Estimates, from a fitted model

Table. ML-estimated lattice contribution to the thermal conductivity [W/(m K)].
TiTeO is 5.00
Ti1.108Fe0.472Mn0.75Sb is 5.3
potassium selenide KSe is 0.75
SiSbS₃ is 2.00
V₀.₉₇S₀.₀₃Fe₀.₉₅Sb is 10.1
ScSnRh is 4.46
copper silver indium telluride Cu₀.₅₃Ag₀.₄₇InTe₂ is 2.03
Y₂Pb₃As₂Sn₁₂S₂₃ is 0.66
manganese nickel platinum antimonide MnNi₁.₅₇₅Pt₀.₁₇₅Sb is 2.13
dysprosium magnesium silver selenide DyMgAgSe₃ is 1.31
magnesium nickel phosphide Mg₃.₂₃Ni₁₀.₇₇P₇ is 3.60
CoSnN is 9.8
ReTe₀.₇₅S₀.₂₅Se is 8.3
Mo₅P₁.₂B₁.₈ is 10.9
titanium cobalt antimonide Ti₂CoSb is 9.2
terbium holmium phosphide Tb₀.₆Ho₀.₄P is 7.4